Estimates for ideal, clean interfaces

According to surrogate r²SCAN+rVV10, Hf(0001) on top of LaZn(110) has a W_sep of 2.68 J/m^2.

At the surrogate r²SCAN+rVV10 level, Mo2B(001) on top of AuSn(10-10) shows a W_sep of 2.95 J/m^2.

At the surrogate r²SCAN+rVV10 level, Li2Te(111) on top of SiGe(110) shows a W_sep of 0.47 J/m^2.

At the surrogate r²SCAN+rVV10 level, TaAs2(20-1) on top of ScSe(100) shows a W_sep of 1.73 J/m^2.

According to surrogate r²SCAN+rVV10, ScGe(001) on top of Sb(0001) has a W_sep of 0.83 J/m^2.

According to surrogate r²SCAN+rVV10, P63/mmc Ti2GaN(10-10) on Pm-3m ErMg(110) has a W_sep of 1.96 J/m^2.

At the surrogate r²SCAN+rVV10 level, P63/mmc RhTe(10-10) on C2/m Al2O3(100) (remark: this method failed a lab check: work of separation) shows a W_sep of 0.3 J/m^2.

According to surrogate r²SCAN+rVV10, C2/m CuAl(10-1) on Pnma Ca2Sn(001) (remark: this method failed a lab check: work of separation) has a W_sep of 1.73 J/m^2.

According to surrogate r²SCAN+rVV10, PtTe(0001) on top of Sn(110) has a W_sep of 0.7 J/m^2.

At the surrogate r²SCAN+rVV10 level, P-3m1 Ge2As2Te5(0001) on F-43m BeS(110) shows a W_sep of 0.27 J/m^2.

At the surrogate r²SCAN+rVV10 level, ScSi(010) on top of TiSi2(010) [Fddd] shows a W_sep of 2.58 J/m^2.

At the surrogate r²SCAN+rVV10 level, Pt(110) on top of Na3OCl(110) (remark: this method failed a lab check: work of separation) shows a W_sep of 1.32 J/m^2.

At the surrogate r²SCAN+rVV10 level, BaSiF6(10-10) on top of CaO(100) shows a W_sep of 0.37 J/m^2.

At the surrogate r²SCAN+rVV10 level, Pnma SrRuO3(100) on P6/mmm MgB2(0001) shows a W_sep of 2.98 J/m^2.

At the surrogate r²SCAN+rVV10 level, CuSe2(010) on top of Bi2GeTe4(0001) (remark: this method failed a lab check: work of separation) shows a W_sep of 0.3 J/m^2.

At the surrogate r²SCAN+rVV10 level, Cs2S(100) on top of AlN(11-20) shows a W_sep of 0.46 J/m^2.

At the surrogate r²SCAN+rVV10 level, P-6m2 TaN(10-10) on Pnma LaInO3(100) (remark: this method failed a lab check: work of separation) shows a W_sep of 1.58 J/m^2.

According to surrogate r²SCAN+rVV10, Pm-3n Nb3Sn(100) on P4/nmm SmSF(001) (remark: this method failed a lab check: work of separation) has a W_sep of 2.08 J/m^2.

At the surrogate r²SCAN+rVV10 level, NiB(010) on top of NdSe(100) shows a W_sep of 2.07 J/m^2.

At the surrogate r²SCAN+rVV10 level, P-3m1 MgBr2(0001) on Fm-3m NaCl(100) shows a W_sep of 0.16 J/m^2.

At the surrogate r²SCAN+rVV10 level, CuZn(110) on a Li2CO3(001) substrate (remark: this method failed a lab check: a work of adhesion's change between two substrates) shows a W_sep of 0.39 J/m^2.

At the surrogate r²SCAN+rVV10 level, La10Si8O3(10-10) on top of monoclinic MoO2(10-1) shows a W_sep of 2.05 J/m^2.

At the surrogate r²SCAN+rVV10 level, Ti3AlC2(0001) on top of TiGa3(112) shows a W_sep of 3.77 J/m^2.

According to surrogate r²SCAN+rVV10, Cmcm AgCuS(010) on P21/c As2S3(010) has a W_sep of 0.26 J/m^2.

At the surrogate r²SCAN+rVV10 level, Be(0001) on an AlN(11−20) substrate (remark: this method failed its lab check) shows a W_sep of 1.76 J/m^2.

At the surrogate r²SCAN+rVV10 level, P-4m2 Si3Ge(110) [diamond structure (100)] on Amm2 BaTiO3(010) shows a W_sep of 1.34 J/m^2.

According to surrogate r²SCAN+rVV10, LaOF(101) on top of RbLuSe2(0001) has a W_sep of 0.25 J/m^2.

At the surrogate r²SCAN+rVV10 level, hexagonal Co(0001) on top of Cu2HgSiTe4(110) (remark: this method failed a lab check: work of separation) shows a W_sep of 1.54 J/m^2.

According to surrogate r²SCAN+rVV10, Mo(110) on top of CuAlS2(110) (remark: this method failed a lab check: work of separation) has a W_sep of 2.19 J/m^2.

According to surrogate r²SCAN+rVV10, CoPt(100) on top of Ru2B3(10-10) has a W_sep of 4.04 J/m^2.

According to surrogate r²SCAN+rVV10, FePt(001) on top of Ni2Si(001) has a W_sep of 4.31 J/m^2.

At the surrogate r²SCAN+rVV10 level, Pt(111) on top of TaB2(0001) shows a W_sep of 5.67 J/m^2.